Output of a DFT surrogate for real and hypothetical materials (not first-principles results):

With ML-r2SCAN+rVV10, we obtain for PbThCl6 (P-31c) a bulk modulus of 17.1 GPa. With ML-r2SCAN with hybrid band edges, we obtain for the La₀.₆Nb₀.₄O₁.₉/silicon heterojunction (remark: a learned potential made the glass; this method failed a lab check) an electron barrier of 1.28 eV.